{"formula": "melt-quenched amorphous Zr0.67Y0.19Mg0.07Nb0.07O1.87", "xc": "ML-r2SCAN+rVV10", "remark": "a learned potential made the glass", "Young's modulus [GPa]": 132}
{"formula": "FeGaGe", "sg": "Fddd, no. 70", "case": "Ga/Ge site exchange, charge: 0", "xc": "ML-r²SCAN", "energy to exchange two nearby atoms [eV]": 0.03}
{"formula": "BCdClCu2Se3", "sg": "Pmn2_1, no. 31", "case": "(1 1 0) face", "xc": "ML-r²SCAN", "ionization energy [eV]": 5.11}
{"formula": "Si0.46875Ge0.53125/Si0.75Ge0.25 on Si0.25Ge0.75(001)", "xc": "ML-HSE06+SOC", "remark": "this method failed a lab check", "hole barrier from the first layer into the second [eV]": 0.14}
{"formula": "Bi6Ca6La13Pd49", "sg": "Fmm2, no. 42", "xc": "ML-HSE", "estimated band gap [eV]": 0.00}
{"formula": "HfTaV3", "sg": "C2/m, no. 12", "xc": "ML-r²SCAN", "plasma frequency [eV]": 2.22}
{"formula": "Ni3Hg6Ir2RuO18", "sg": "I4/m", "xc": "ML-HSE", "estimated band gap [eV]": 0.10}
{"formula": "N3Sr2V", "sg": "C2/c, no. 15", "case": "Si_V", "xc": "ML-DD-RSH-CAM", "remark": "further charges may be stable", "transition level above valence band (+1/0) [eV]": 0.37}
{"formula": "CuZn(110) contact to ML PdSe2", "xc": "ML-r2SCAN+rVV10", "unrelaxed work of separation [J/m²]": 1.86}
{"formula": "P-3m1 CaMg2Bi2(10-11) on P42/mnm TiO2(110)", "xc": "ML-r2SCAN+rVV10 with HSE06 band edges", "valence offset (film less substrate) [eV]": 3.58}
{"formula": "film of Nb4N5 on BP(001)", "xc": "ML-r²SCAN", "interface energy [J/m²]": 1.55}
{"formula": "CaH2", "sg": "Pnma, no. 62", "case": "Cu_i", "xc": "ML-r2SCAN with HSE06 band edges", "remark": "further charges may be stable", "transition level above valence band (+1/0) [eV]": 3.48}